formula, method, remark, result
amorphous As41Sb8Se41Te10, ML-r2SCAN+D3, a learned potential made the glass, estimated gap without tail states 1.45 eV
Si0.1Sb0.12Te0.61S0.17 glass, ML-hybrid DFT (HSE06), a learned potential made the glass, estimated gap without tail states 1.46 eV
"SiAlYOxNy glass (Si:Al:Y = 51:41:8, O:N = 78:22)", ML-hybrid DFT (HSE06), a learned potential made the glass, estimated band gap including tail states 4.62 eV
amorphous Ta64Sb32Ti4 oxynitride with 10% N, ML-DFT (r2SCAN), a learned potential made the glass, estimated band gap including tail states 2.86 eV
Si0.69Sc0.31O1.845 glass, ML-DFT (r2SCAN), a learned potential made the glass, estimated band gap including tail states 4.33 eV
amorphous Ge42As12S46, ML-hybrid DFT (HSE06), a learned potential made the glass, estimated gap without tail states 2.04 eV
Si0.51Y0.38La0.11O1.755 glass, ML-hybrid DFT (HSE06), a learned potential made the glass, estimated band gap including tail states 5.74 eV
amorphous Si23Se62Sb15, ML-r2SCAN+D3, a learned potential made the glass, estimated gap without tail states 2.03 eV
GaOxNy glass (O:N = 60:40), ML-hybrid DFT (HSE06), a learned potential made the glass, estimated band gap including tail states 3.05 eV
Ga0.1Ge0.09As0.08Te0.38Se0.35 glass, ML-r2SCAN+D3, a learned potential made the glass, estimated gap without tail states 1.18 eV
amorphous Si58Al25La17 oxide, ML-hybrid DFT (HSE06), a learned potential made the glass, estimated band gap including tail states 5.68 eV
La0.54Al0.29Si0.17O1.585 glass, ML-DFT (r2SCAN), a learned potential made the glass, estimated band gap including tail states 4.25 eV